# Output of a DFT surrogate for known or invented materials (not calculations)

## Nb3V6Ru4C10 [P-1]
ML-r2SCAN results
density of states at the Fermi energy: 0.51 per eV per atom

## Ir3Ga2B [Pmm2]
ML-r2SCAN results
density of states at the Fermi energy: 0.26 per eV per atom

## Tl2MnU2Se6 [C2/m]
ML-r2SCAN+rVV10 results
density of states at the Fermi energy: 0.21 per eV per atom

## TiV2Ga3Cu10 [#6]
ML-r2SCAN results
density of states at the Fermi energy: 0.36 per eV per atom

## Sc4BBr6 [Pbam]
ML-r2SCAN+rVV10 results
density of states at the Fermi energy: 0.33 per eV per atom

## La3Co2Ge4 [#12]
ML-r2SCAN results
density of states at the Fermi energy: 0.49 per eV per atom

## Mg3Zr3In3N4 [#25]
ML-r2SCAN+rVV10 results
density of states at the Fermi energy: 0.21 per eV per atom

## MgAg6Au [P4/mmm]
ML-r2SCAN results
density of states at the Fermi energy: 0.26 per eV per atom

## Ba2SrAgPd3 [#63]
ML-r2SCAN results
density of states at the Fermi energy: 0.33 per eV per atom

## ZrSc3Co9Si7Ru [#164]
ML-r2SCAN results
density of states at the Fermi energy: 0.34 per eV per atom

## Zr7GaC2 [Fm-3m]
ML-r2SCAN results
density of states at the Fermi energy: 0.7 per eV per atom

## CaMg6Zn3 [#11]
ML-r2SCAN results
density of states at the Fermi energy: 0.37 per eV per atom